{"formula": "monoclinic Nb2Se(001) contact to hexagonal AlN(10-10)", "xc": "ML-r2SCAN+rVV10 with HSE06 band edges", "remark": "this method failed a lab check", "electron barrier [eV]": 2.8}
{"formula": "trigonal NiTe2(0001) contact to rhombohedral LaAlO3(10-14)", "xc": "ML-r2SCAN+rVV10 with HSE06 band edges", "remark": "this method failed a lab check", "electron barrier [eV]": 2.3}
{"formula": "cubic Ir(110) contact to orthorhombic Ba2ZnSb2(010)", "xc": "ML-r2SCAN+rVV10 with HSE06 band edges", "remark": "this method failed a lab check", "electron barrier [eV]": 0.1}
{"formula": "I4/mmm In(101) on I4/mcm AgAuF4(100)", "xc": "ML-r2SCAN+rVV10 with HSE06 band edges", "remark": "this method failed a lab check", "electron barrier [eV]": 0.9}
{"formula": "rhombohedral Y2C(0001) contact to hexagonal K3Sb(0001)", "xc": "ML-r2SCAN+rVV10 with HSE06 band edges", "remark": "this method failed a lab check", "electron barrier [eV]": 0.1}
{"formula": "orthorhombic Ag3Sn(100) contact to rock-salt MgO(100)", "xc": "ML-r2SCAN+rVV10 with HSE06 band edges", "remark": "this method failed a lab check", "electron barrier [eV]": 3.9}
{"formula": "P6222 TaGe2(10-10) on F-43m InP(100), fit 2", "xc": "ML-r2SCAN+rVV10 with HSE06 band edges", "remark": "this method failed a lab check", "electron barrier [eV]": 0.5}
{"formula": "Mn5Si3-type Y5Si3(10-10) contact to tetragonal InGaP2(100) [zincblende (110)]", "xc": "ML-r2SCAN+rVV10 with HSE06 band edges", "remark": "this method failed a lab check", "electron barrier [eV]": 0.9}
{"formula": "hexagonal La(0001) contact to rhombohedral Al4C3(0001)", "xc": "ML-r2SCAN+rVV10 with HSE06 band edges", "remark": "this method failed a lab check", "electron barrier [eV]": 0.5}
{"formula": "β′-TaRu(110) contact to cubic ZnS(110)", "xc": "ML-r2SCAN+rVV10 with HSE06 band edges", "remark": "this method failed a lab check", "electron barrier [eV]": 0.9}
{"formula": "tetragonal CoPt(101) contact to hexagonal CdSe(10-10), coincidence cell 4", "xc": "ML-r2SCAN+rVV10 with HSE06 band edges", "remark": "this method failed a lab check", "electron barrier [eV]": 0.1}
{"formula": "Pm-3m LuMg(100) on Fm-3m NaI(100), fit 2", "xc": "ML-r2SCAN+rVV10 with HSE06 band edges", "remark": "this method failed a lab check", "electron barrier [eV]": 0.5}
{"formula": "tetragonal WSi2(110) contact to hexagonal K3As(0001)", "xc": "ML-r2SCAN+rVV10 with HSE06 band edges", "remark": "this method failed a lab check", "electron barrier [eV]": 0.0}
{"formula": "TiSi2(010) (Fddd) contact to orthorhombic InGaN2(110) [wurtzite (10-10)]", "xc": "ML-r2SCAN+rVV10 with HSE06 band edges", "remark": "this method failed a lab check", "electron barrier [eV]": -0.3}
{"formula": "D03 LaMg3(111) contact to rocksaline MgMoN2(0001)", "xc": "ML-r2SCAN+rVV10 with HSE06 band edges", "remark": "this method failed a lab check", "electron barrier [eV]": 1.1}
{"formula": "hexagonal WB2(10-12) contact to hexagonal SrCuAs(10-10)", "xc": "ML-r2SCAN+rVV10 with HSE06 band edges", "remark": "this method failed a lab check", "electron barrier [eV]": 0.7}
{"formula": "hexagonal Ta2GaC(0001) contact to trigonal SiO2(01-11)", "xc": "ML-r2SCAN+rVV10 with HSE06 band edges", "remark": "this method failed a lab check", "electron barrier [eV]": 2.7}
{"formula": "P-3m1 Ta2C(0001) on R-3c Ga2O3(01-12)", "xc": "ML-r2SCAN+rVV10 with HSE06 band edges", "remark": "this method failed a lab check", "electron barrier [eV]": 0.6}
{"formula": "I41md NbP(001) on I-4 Cu2ZnSnS4(100)", "xc": "ML-r2SCAN+rVV10 with HSE06 band edges", "remark": "this method failed a lab check", "electron barrier [eV]": 0.6}
{"formula": "β′-NbRu(101) contact to tetragonal InGaP2(112) [zincblende (110)]", "xc": "ML-r2SCAN+rVV10 with HSE06 band edges", "remark": "this method failed a lab check", "electron barrier [eV]": 0.7}
{"formula": "tetragonal CuAl2(211) contact to cubic CdSe(100)", "xc": "ML-r2SCAN+rVV10 with HSE06 band edges", "remark": "this method failed a lab check", "electron barrier [eV]": 0.1}
{"formula": "cubic ScSb(100) contact to monoclinic Gd3BiO3(100)", "xc": "ML-r2SCAN+rVV10 with HSE06 band edges", "remark": "this method failed a lab check; 4f levels left out", "electron barrier [eV]": 1.0}
{"formula": "Fm-3m ScSe(100) on Fm-3m KBr(100)", "xc": "ML-r2SCAN+rVV10 with HSE06 band edges", "remark": "this method failed a lab check", "electron barrier [eV]": 0.9}
{"formula": "β-Ta2N(0001) contact to tetragonal ZrO2(001)", "xc": "ML-r2SCAN+rVV10 with HSE06 band edges", "remark": "this method failed a lab check", "electron barrier [eV]": 1.1}